Surrogate-model predictions for possibly hypothetical materials (not calculations):

crystal  functional  remark  n-type barrier height [eV]
I4/mcm W5Si3(100) on Pmc21 AlGaN2(010) [wurtzite (10-10)]  ML-r²SCAN+rVV10 with HSE06 band edges  this method failed a lab check  1.73
film of Mo(100) on InGaO<sub>3</sub>(10-12)  ML-r²SCAN+rVV10 with HSE06 band edges  this method failed a lab check  -0.17
film of hexagonal La(0001) on Aurivillius-phase CaBi<sub>2</sub>Nb<sub>2</sub>O<sub>9</sub>(100)  ML-r²SCAN+rVV10 with HSE06 band edges  this method failed a lab check  0.55
film of Lu(0001) on ε-GaSe(0001), lattice match 2  ML-r²SCAN+rVV10 with HSE06 band edges  this method failed a lab check  1.24
film of AuSn<sub>4</sub>(010) on ZnO(10-10)  ML-r²SCAN+rVV10 with HSE06 band edges  this method failed a lab check  -0.01
film of Sm(0001) on CaAgP(10-10)  ML-r²SCAN+rVV10 with HSE06 band edges  this method failed a lab check; 4f levels left out  -0.05
film of Mo(110) on AgInSe<sub>2</sub>(103)  ML-r²SCAN+rVV10 with HSE06 band edges  this method failed a lab check  -0.04
film of Ti<sub>2</sub>AlN(0001) on Sc<sub>4</sub>C<sub>3</sub>(100)  ML-r²SCAN+rVV10 with HSE06 band edges  this method failed a lab check  0.61
film of YP(100) on Li<sub>2</sub>Te(111)  ML-r²SCAN+rVV10 with HSE06 band edges  this method failed a lab check  1.85
film of RhSi(100) on PtAs<sub>2</sub>(100)  ML-r²SCAN+rVV10 with HSE06 band edges  this method failed a lab check  0.30
film of In(001) on HoNiSb(110)  ML-r²SCAN+rVV10 with HSE06 band edges  this method failed a lab check; 4f levels left out  0.15
film of PdAs<sub>2</sub>(100) on tetragonal Ca<sub>2</sub>SnO<sub>4</sub>(001)  ML-r²SCAN+rVV10 with HSE06 band edges  this method failed a lab check  1.55